ML estimates for materials that may not exist (not first-principles results):

Formula; Space group; Method; Plasma frequency [eV]
PdPrGeSi; Cmcm; ML-DFT (r2SCAN); 4.50
Ta7Ba8O24; P-3m1; ML-DFT (r2SCAN); 1.88
CeTi2AsW2O8; R3; ML-DFT (r2SCAN); 0.82
Sn5Ta6Si; Immm; ML-DFT (r2SCAN); 3.73
IrTi4Hf; Cmmm; ML-DFT (r2SCAN); 3.28
Sn2AgMg; P4/mmm; ML-DFT (r2SCAN); 8.29
Ir3CuGa2V2MnLa; Cm; ML-DFT (r2SCAN); 2.18
Ho; Fm-3m; ML-DFT (r2SCAN); 4.49
Pd2Fe; I4/mmm; ML-DFT (r2SCAN); 6.60
AuPtZn6; I4/mmm; ML-DFT (r2SCAN); 7.61
MgMnAl5Zn6Co; P-3m1; ML-DFT (r2SCAN); 4.17
SnFe5Zn2B2; P4/mbm; ML-DFT (r2SCAN); 2.55